Machine-learning estimates, not calculations

When the cubic SrTiO3 (100)/rhombohedral SrCN2 (01-12) interface is calculated with ML-predicted r²SCAN+rVV10, the interfacial work of separation is 1.05 J m⁻².
We ran ML-predicted r²SCAN+rVV10 on the rutile RuO2 (110)/SiC (100) [F-43m] interface (remark: this method failed a lab check: work of separation) and found that its interfacial work of separation is 4.64 J m⁻².
We ran ML-predicted r²SCAN+rVV10 on the α-SrTa2O6 (001)/cubic PbSe (110) interface and found that its interfacial work of separation is 0.57 J m⁻².
When the orthorhombic CaTi2O4 (001)/hexagonal NiSb (10-11) interface is calculated with ML-predicted r²SCAN+rVV10, the interfacial work of separation is 1.82 J m⁻².
We ran ML-predicted r²SCAN+rVV10 on the B2 YAg (111)/tetragonal CdSnAs2 (110) interface (remark: this method failed a lab check: work of separation) and found that its interfacial work of separation is 2.63 J m⁻².
When the L12 HfIr3 (100)/cubic YH2 (110) interface is calculated with ML-predicted r²SCAN+rVV10, the interfacial work of separation is 3 J m⁻².
We ran ML-predicted r²SCAN+rVV10 on Fm-3m Rb2Se(111) on R-3m B6O(01-12) and found that its interfacial work of separation is 0.76 J m⁻².
When the hexagonal Nb3Se4 (10-10)/hexagonal Re (10-11) interface is calculated with ML-predicted r²SCAN+rVV10, the interfacial work of separation is 2.3 J m⁻².
We ran ML-predicted r²SCAN+rVV10 on P4/mmm MnPt(001) on I-42m Cu2CdSnS4(001) (remark: this method failed a lab check: work of separation) and found that its interfacial work of separation is 2.3 J m⁻².
We ran ML-predicted r²SCAN+rVV10 on R3m BaTiO3(11-20) on P43212 Cu2S(101) and found that its interfacial work of separation is 0.66 J m⁻².
We ran ML-predicted r²SCAN+rVV10 on the α-Ga (001)/tetragonal Ca4As2O (101) interface (remark: this method failed a lab check: work of separation) and found that its interfacial work of separation is 1.25 J m⁻².
We ran ML-predicted r²SCAN+rVV10 on the cubic LaZn (110)/orthorhombic Cu3Sn (001) interface and found that its interfacial work of separation is 2.14 J m⁻².
We ran ML-predicted r²SCAN+rVV10 on the fluorite-type NiSi2 (110)/tetragonal MoO2 (101) interface and found that its interfacial work of separation is 1.79 J m⁻².
We ran ML-predicted r²SCAN+rVV10 on Fm-3m Ag(110) on F-43m BeTe(111)B (remark: this method failed a lab check: work of separation) and found that its interfacial work of separation is 1.03 J m⁻².
We ran ML-predicted r²SCAN+rVV10 on the cubic AuZn (110)/A15 Nb3Au (100) interface and found that its interfacial work of separation is 3.33 J m⁻².
We ran ML-predicted r²SCAN+rVV10 on the orthorhombic Pd3Te2 (010)/hexagonal Ru (10-10) interface and found that its interfacial work of separation is 3.18 J m⁻².
When the tetragonal Ba4Sb2O (001)/Ruddlesden-Popper Ca3Ti2O7 (100) interface is calculated with ML-predicted r²SCAN+rVV10, the interfacial work of separation is 0.72 J m⁻².
We ran ML-predicted r²SCAN+rVV10 on the tetragonal CuAu (001)/cubic TiN (100) interface and found that its interfacial work of separation is 2.69 J m⁻².
When Fm-3m RaF2(111) on R-3 CaPtF6(01-12) is calculated with ML-predicted r²SCAN+rVV10, the interfacial work of separation is 2.13 J m⁻².
We ran ML-predicted r²SCAN+rVV10 on the cubic Laves phase PrPt2 (111)/trigonal GaPO4 (0001) interface (remark: this method failed a lab check: work of separation) and found that its interfacial work of separation is 2.98 J m⁻².
When P63/mmc Mg(0001) on I41/a BaWO4(112) is calculated with ML-predicted r²SCAN+rVV10 (remark: this method failed a lab check: work of separation), the interfacial work of separation is 0.54 J m⁻².
We ran ML-predicted r²SCAN+rVV10 on the α-Pt2Si (112)/rhombohedral Bi (0001) interface and found that its interfacial work of separation is 1.19 J m⁻².
We ran ML-predicted r²SCAN+rVV10 on NiAl(110) on Y2Si2O7(111) (thortveitite structure) (remark: this method failed a lab check: a work of adhesion's change between two substrates) and found that its interfacial work of separation is 0.93 J m⁻².
We ran ML-predicted r²SCAN+rVV10 on a film of La (001) on α-cristobalite-type SiO2 (101) (remark: this method failed a lab check: a work of adhesion's change between two substrates) and found that its interfacial work of separation is 0.26 J m⁻².
We ran ML-predicted r²SCAN+rVV10 on P63/mmc La(0001) on P6/mmm YCo5(0001) and found that its interfacial work of separation is 3.57 J m⁻².
When a film of Al (001) on Y2SiO5 (001) is calculated with ML-predicted r²SCAN+rVV10 (remark: this method failed a lab check: a work of adhesion's change between two substrates), the interfacial work of separation is 0.91 J m⁻².
We ran ML-predicted r²SCAN+rVV10 on I4/mmm Sr2TiO4(001) on I41/a CaWO4(001) and found that its interfacial work of separation is 0.77 J m⁻².
When the cubic InAs (100)/cubic GaSb (100) interface is calculated with ML-predicted r²SCAN+rVV10, the interfacial work of separation is 1.87 J m⁻².
When the hexagonal Cr2AlC (0001)/tetragonal ZrAl3 (001) interface is calculated with ML-predicted r²SCAN+rVV10, the interfacial work of separation is 4.53 J m⁻².
When the hexagonal NbB2 (10-11)/tetragonal Si3Ge (112) [diamond structure (110)] interface is calculated with ML-predicted r²SCAN+rVV10 (remark: this method failed a lab check: work of separation), the interfacial work of separation is 2.23 J m⁻².
We ran ML-predicted r²SCAN+rVV10 on the tetragonal Cu2CdSiTe4 (110)/cubic ScNiSb (110) interface and found that its interfacial work of separation is 1.46 J m⁻².
We ran ML-predicted r²SCAN+rVV10 on the cubic ScSb (100)/cubic BaS (100) interface (remark: this method failed a lab check: work of separation) and found that its interfacial work of separation is 0.45 J m⁻².